A fitted model's guesses:

According to ML-DFT-r2SCAN, the amorphous SiO2/HfO2 interface modified by an oxide layer of 75 at.% Lu and 25 at.% Th on a cation basis (remark: a learned potential made the glass; this method failed a lab check; the HfO2 is largely crystalline) has a threshold shift of -0.26 V.
According to ML-DFT-r2SCAN, the amorphous SiO2/HfO2 interface modified by an oxide layer of 75 at.% Th and 25 at.% Sr on a cation basis (remark: a learned potential made the glass; this method failed a lab check; the HfO2 is largely crystalline) has a threshold shift of -0.61 V.
At the ML-DFT-r2SCAN level, the amorphous SiO2/HfO2 interface modified by an oxide layer of 50 at.% W and 50 at.% Mg on a cation basis (remark: a learned potential made the glass; this method failed a lab check; the HfO2 is largely crystalline) shows a threshold shift of -0.21 V.
According to ML-DFT-r2SCAN, the amorphous SiO2/HfO2 interface modified by an oxide layer of 75 at.% Nb and 25 at.% Ce on a cation basis (remark: a learned potential made the glass; this method failed a lab check; the HfO2 is largely crystalline) has a threshold shift of -0.38 V.
According to ML-DFT-r2SCAN, amorphous SiO2/HfO2 with an oxide layer of 50% Be and 50% Ga (remark: a learned potential made the glass; this method failed a lab check; the HfO2 is largely crystalline) has a threshold shift of 0.13 V.
According to ML-DFT-r2SCAN, the amorphous SiO2/HfO2 interface modified by a layer of samarium oxide (remark: a learned potential made the glass; this method failed a lab check; the HfO2 is largely crystalline) has a threshold shift of -0.49 V.
According to ML-DFT-r2SCAN, the amorphous SiO2/HfO2 interface modified by an oxide layer of 75 at.% Ca and 25 at.% Hg on a cation basis (remark: a learned potential made the glass; this method failed a lab check; the HfO2 is largely crystalline) has a threshold shift of -1.01 V.
According to ML-DFT-r2SCAN, an amorphous SiO2–HfO2 dielectric stack whose Al–V–O interlayer contains 10.9×10¹⁴ cations per square centimetre (50% Al and 50% V) (remark: a learned potential made the glass; this method failed a lab check; the HfO2 is largely crystalline) has a threshold shift of 0.03 V.
According to ML-DFT-r2SCAN, the amorphous SiO2/HfO2 interface modified by an oxide layer of 75 at.% Sr and 25 at.% Y on a cation basis (remark: a learned potential made the glass; this method failed a lab check; the HfO2 is largely crystalline) has a threshold shift of -1.01 V.
According to ML-DFT-r2SCAN, amorphous SiO2/HfO2 with an oxide layer of 50% Cs and 50% Hg (remark: a learned potential made the glass; this method failed a lab check; the HfO2 is largely crystalline) has a threshold shift of -1.66 V.
At the ML-DFT-r2SCAN level, amorphous SiO2/HfO2 with a dipole layer of W oxide (10.9×10¹⁴ cations/cm²) (remark: a learned potential made the glass; this method failed a lab check; the HfO2 is largely crystalline) shows a threshold shift of -0.22 V.
According to ML-DFT-r2SCAN, the amorphous SiO2/HfO2 interface modified by an oxide layer of 75 at.% Ta and 25 at.% Ra on a cation basis (remark: a learned potential made the glass; this method failed a lab check; the HfO2 is largely crystalline) has a threshold shift of -0.56 V.
According to ML-DFT-r2SCAN, the amorphous SiO2/HfO2 interface modified by an oxide layer of 75 at.% Yb and 25 at.% Th on a cation basis (remark: a learned potential made the glass; this method failed a lab check; the HfO2 is largely crystalline) has a threshold shift of -0.27 V.
According to ML-DFT-r2SCAN, the amorphous SiO2/HfO2 interface modified by an oxide layer of 75 at.% Ce and 25 at.% Ca on a cation basis (remark: a learned potential made the glass; this method failed a lab check; the HfO2 is largely crystalline) has a threshold shift of -0.55 V.
According to ML-DFT-r2SCAN, the amorphous SiO2/HfO2 interface modified by an oxide layer of 75 at.% Sb and 25 at.% Nb on a cation basis (remark: a learned potential made the glass; this method failed a lab check; the HfO2 is largely crystalline) has a threshold shift of -0.35 V.
According to ML-DFT-r2SCAN, amorphous SiO2/HfO2 with an oxide layer of 75% Sm and 25% W (remark: a learned potential made the glass; this method failed a lab check; the HfO2 is largely crystalline) has a threshold shift of -0.36 V.
At the ML-DFT-r2SCAN level, amorphous SiO2/HfO2 with an oxide layer of 75% C and 25% La (remark: a learned potential made the glass; this method failed a lab check; the HfO2 is largely crystalline) shows a threshold shift of -0.66 V.
According to ML-DFT-r2SCAN, amorphous SiO2/HfO2 with an oxide layer of 75% B and 25% Ge (remark: a learned potential made the glass; this method failed a lab check; the HfO2 is largely crystalline) has a threshold shift of -0.15 V.
At the ML-DFT-r2SCAN level, the amorphous SiO2/HfO2 interface modified by an oxide layer of 50 at.% P and 50 at.% Mg on a cation basis (remark: a learned potential made the glass; this method failed a lab check; the HfO2 is largely crystalline) shows a threshold shift of -0.33 V.
According to ML-DFT-r2SCAN, the amorphous SiO2/HfO2 interface modified by an oxide layer of 75 at.% P and 25 at.% C on a cation basis (remark: a learned potential made the glass; this method failed a lab check; the HfO2 is largely crystalline) has a threshold shift of -0.56 V.
According to ML-DFT-r2SCAN, amorphous SiO2/HfO2 with an oxide layer of 75% Ti and 25% Bi (remark: a learned potential made the glass; this method failed a lab check; the HfO2 is largely crystalline) has a threshold shift of -0.26 V.
According to ML-DFT-r2SCAN, amorphous SiO2/HfO2 with an oxide layer of 75% Sm and 25% Rb (remark: a learned potential made the glass; this method failed a lab check; the HfO2 is largely crystalline) has a threshold shift of -0.89 V.
According to ML-DFT-r2SCAN, amorphous SiO2/HfO2 with an oxide layer of 75% Nb and 25% La (remark: a learned potential made the glass; this method failed a lab check; the HfO2 is largely crystalline) has a threshold shift of -0.28 V.
According to ML-DFT-r2SCAN, amorphous SiO2/HfO2 with an oxide layer of 50% Eu and 50% La (remark: a learned potential made the glass; this method failed a lab check; the HfO2 is largely crystalline) has a threshold shift of -0.55 V.